Estimated by a model fitted to DFT

formula & theory & remark & work of separation W$_{sep}$ [J/m^2] \\
\hline
VN(001)/Pt(001) interface & ML-r2SCAN+rVV10 & this method has passed no lab check, and failed one on pairs that react & 2.66 \\
P3121 IrGe4(10-11) on Pm-3m TiRe(100) & ML-r2SCAN+rVV10 & - & 4.29 \\
orthorhombic Nb$_2$B$_3$(010) grown on hexagonal GaN(10$\bar{1}$0) & ML-r2SCAN+rVV10 & this method failed a lab check: work of separation & 2.82 \\
oP$_{10}$-CrB$_4$(100) grown on bcc Mo(110) & ML-r2SCAN+rVV10 & - & 5.95 \\
orthorhombic ScGe$_2$(010) grown on orthorhombic Pd$_7$Se$_4$(010) & ML-r2SCAN+rVV10 & - & 2.8 \\
cubic CoSi(110) grown on TaN(10$\bar{1}$0) [P$\bar{6}$m2] & ML-r2SCAN+rVV10 & - & 1.65 \\
B2 YAg(110) grown on fcc Pb(111) & ML-r2SCAN+rVV10 & - & 1.65 \\
orthorhombic SrRuO$_3$(010) grown on orthorhombic ZrGe$_2$(010) & ML-r2SCAN+rVV10 & - & 4.79 \\
hexagonal YCu$_5$(11$\bar{2}$1) grown on cubic LaSn$_3$(110) & ML-r2SCAN+rVV10 & - & 2.23 \\
Fd-3m HfW2(110) on I-42d CuBS2(101) & ML-r2SCAN+rVV10 & this method failed a lab check: work of separation & 3.22 \\
anatase-structured TiO$_2$(101)/Ti(0001) interface & ML-r2SCAN+rVV10 & this method failed a lab check: a work of adhesion's change between two substrates & 3.26 \\
Fm-3m Ir(100) on P63/mmc Ho(0001) & ML-r2SCAN+rVV10 & - & 5.36 \\